Machine-learning estimates, not calculations

With ML-predicted r2SCAN+rVV10, we obtain for orthorhombic FeAl3Si2(001) on top of cubic Rh(100) a work of separation of 5.43 J/m².
Calculations on Fm-3m TiN(100) on P213 RuGe(100) with ML-predicted r2SCAN+rVV10 (remark: this method failed a lab check: work of separation) yield a work of separation of 2.13 J/m².
Calculations on I4/mcm TiSb2(101) on P63/mmc Ti2GaN(10-10) with ML-predicted r2SCAN+rVV10 yield a work of separation of 1.57 J/m².
With ML-predicted r2SCAN+rVV10, we obtain for tetragonal RuO2(100) on top of tetragonal LuVO4(100) (remark: this method failed a lab check: work of separation) a work of separation of 0.68 J/m².
Calculations on monoclinic Pt3Si(11-1) on top of cubic Ir(111) with ML-predicted r2SCAN+rVV10 yield a work of separation of 4.14 J/m².
With ML-predicted r2SCAN+rVV10, we obtain for Fd-3m YPt2(110) on Fm-3m TiC(100) a work of separation of 2.68 J/m².
With ML-predicted r2SCAN+rVV10, we obtain for cubic YPt3(110) on top of cubic VH2(111) a work of separation of 3.07 J/m².
With ML-predicted r2SCAN+rVV10, we obtain for cubic Li2Se(110) on top of tetragonal AgAlSe2(101) a work of separation of 0.49 J/m².
Calculations on tetragonal NbGa3(001) on top of tetragonal TaMoN(001) with ML-predicted r2SCAN+rVV10 yield a work of separation of 1.97 J/m².
With ML-predicted r2SCAN+rVV10, we obtain for Pm-3n V3Ge(100) on R-3m NaTmS2(0001) (remark: this method failed a lab check: work of separation) a work of separation of 1.13 J/m².
Calculations on Fd-3m ZrW2(110) on R-3c GaF3(01-12) with ML-predicted r2SCAN+rVV10 (remark: this method failed a lab check: work of separation) yield a work of separation of 2.02 J/m².
With ML-predicted r2SCAN+rVV10, we obtain for R-3c Ni3C(01-12) on Fm-3m PtIn2(111) a work of separation of 2.79 J/m².
With ML-predicted r2SCAN+rVV10, we obtain for I4/m Hf5Te4(100) on Fm-3m Co(100) a work of separation of 1.98 J/m².
Calculations on cubic Na(110) on top of tetragonal Cu2HgSiTe4(110) with ML-predicted r2SCAN+rVV10 (remark: this method failed a lab check: work of separation) yield a work of separation of 1.3 J/m².
Calculations on the N-terminated Ta2N(−12−11)/Cu3Au(111) interface with ML-predicted r2SCAN+rVV10 (remark: this method has passed no lab check, and failed one on pairs that react) yield a work of separation of 2.72 J/m².
Calculations on tetragonal MnF2(101) on top of orthorhombic LaBO3(011) with ML-predicted r2SCAN+rVV10 yield a work of separation of 0.83 J/m².
With ML-predicted r2SCAN+rVV10, we obtain for tetragonal MnPt(001) on top of orthorhombic CrB(111) a work of separation of 3.96 J/m².
With ML-predicted r2SCAN+rVV10, we obtain for orthorhombic ZrPtGe(101) on top of monoclinic AsS2(100) (remark: this method failed a lab check: work of separation) a work of separation of 1.98 J/m².
Calculations on F-43m CdTe(111)B on P-3m1 SrMg2Sb2(0001) with ML-predicted r2SCAN+rVV10 yield a work of separation of 0.81 J/m².
With ML-predicted r2SCAN+rVV10, we obtain for orthorhombic Ga(111) on top of cubic LaPb3(110) a work of separation of 1.48 J/m².
With ML-predicted r2SCAN+rVV10, we obtain for cubic ZrB12(100) on top of cubic BeSe(100) (remark: this method failed a lab check: work of separation) a work of separation of 1.75 J/m².
Calculations on tetragonal NbGa3(112) on top of trigonal MgO2H2(0001) with ML-predicted r2SCAN+rVV10 (remark: this method failed a lab check: work of separation) yield a work of separation of 0.35 J/m².
With ML-predicted r2SCAN+rVV10, we obtain for tetragonal Bi2OS2(001) on top of cubic ZnTe(100) a work of separation of 0.34 J/m².
With ML-predicted r2SCAN+rVV10, we obtain for trigonal PtSe2(0001) on top of rhombohedral BaTiF6(01-12) (remark: this method failed a lab check: work of separation) a work of separation of 0.19 J/m².